Estimates for ideal, clean interfaces

## Fd-3m TiW(100) [bcc (100)] on I4/mmm Y2BiO2(001)
estimated r²SCAN+rVV10 results
work per unit area to separate the interface into two free surfaces: 2.61 J m⁻²

## Fm-3m Mg2Sn(110) on F-43m YPtSb(110)
estimated r²SCAN+rVV10 results
work per unit area to separate the interface into two free surfaces: 1.81 J m⁻²

## bcc Cr (110) deposited on tetragonal CrO2 (101)
estimated r²SCAN+rVV10 results
work per unit area to separate the interface into two free surfaces: 3.61 J m⁻²

## hexagonal MnSb (10-10) deposited on L12 ScRh3 (100)
estimated r²SCAN+rVV10 results
work per unit area to separate the interface into two free surfaces: 3.23 J m⁻²

## cubic LaPb3 (111) deposited on tetragonal InBi (001)
estimated r²SCAN+rVV10 results
work per unit area to separate the interface into two free surfaces: 0.69 J m⁻²

## Pt3Sn(111) on Al-ended V2AlC(0001) (211 MAX structure)
estimated r²SCAN+rVV10 results
remark: this method has passed no lab check, and failed one on pairs that react
reversible work per unit area to separate the interface into two free surfaces: 4.08 J m⁻²

## cubic Ge (100) deposited on cubic ErAuSn (110)
estimated r²SCAN+rVV10 results
work per unit area to separate the interface into two free surfaces: 1.95 J m⁻²

## CrB-type NiB (111) deposited on orthorhombic Nb2C (100)
estimated r²SCAN+rVV10 results
work per unit area to separate the interface into two free surfaces: 3.63 J m⁻²

## Fm-3m Ni(100) on P63/mcm Ti5Si3(10-10)
estimated r²SCAN+rVV10 results
work per unit area to separate the interface into two free surfaces: 5.4 J m⁻²

## fcc Pd (111) deposited on cubic InP (111)B
estimated r²SCAN+rVV10 results
remark: this method failed a lab check: work of separation
work per unit area to separate the interface into two free surfaces: 3.05 J m⁻²

## cubic Sc4C3 (100) deposited on tetragonal K2PtCl4 (001)
estimated r²SCAN+rVV10 results
work per unit area to separate the interface into two free surfaces: 2.05 J m⁻²

## tetragonal NbTe4 (110) deposited on CsCl-type TlCl (110)
estimated r²SCAN+rVV10 results
remark: this method failed a lab check: work of separation
work per unit area to separate the interface into two free surfaces: 0.26 J m⁻²